Predictions of a model fitted to DFT for possibly hypothetical materials (not simulated directly):

[ML-r2SCAN meta-GGA] orthorhombic Al2HgSe4 [#38]: isotropic average of the lattice thermal conductivity tensor at 300 K without isotopic disorder (phonon Boltzmann equation, r2SCAN meta-GGA) = 1.78 W/(m·K)